sodium hexabromorhenate(IV) (R$\bar{3}$) by ML-r2SCAN+rVV10 → shear modulus μ 7.8 GPa
Ca$_3$O$_9$Tb$_4$(22$\bar{3}$) surface (P2$_1$) by ML-r2SCAN → surface energy 1.17 J/m2
amorphous Sc$_{0.91}$P$_{0.09}$O$_{1.59}$ by ML-r2SCAN with HSE06's shift (remark: a learned potential made the glass; this method failed a lab check) → predicted Tauc bandgap E$_g$ 5.45 eV
AsBe$_2$H$_2$Na (P2$_1$/m) by ML-HSE06 → predicted energy gap 3.54 eV
AlBaNaO$_6$W (Pca2$_1$) by ML-r2SCAN → Tr(κ$_L$)/3 of the isotopically pure material at 300 K (BTE, r2SCAN functional) 2.45 W m-1 K-1
amorphous Hf80Mo20 oxynitride with 50% N by ML-r2SCAN (remark: a learned potential made the glass) → static dielectric constant 25.3
Er$_2$NpO$_6$ (P4$_2$/mnm) by ML-r2SCAN+U (remark: 4f levels left out) → predicted energy gap 2.63 eV
Mg$_4$O$_6$Pt(11$\bar{2}$0) surface (R$\bar{3}$c) by ML-r2SCAN → VBM depth below vacuum 4.83 eV
NbSn$_2$Ti (Pmm2) by ML-r2SCAN → ΔE$_f$ -0.19 eV atom⁻¹
Y on 6H-SiC(0001) by ML-r2SCAN → interface energy per unit area 0.65 J/m2
Au$_4$Cu$_9$Na (I4/mcm) by ML-r2SCAN → electron-phonon resistivity at 300 K 6.1 μΩ·cm
AsCsSiTe (P$\bar{1}$), Mg atom occupying a Te lattice site by an ML model of the study of a defect (r2SCAN, against HSE06's band edges) (remark: further charges may be stable) → defect formation energy E$_f$ (E$_F$ at midgap, most favorable chemical potentials) 2.44 eV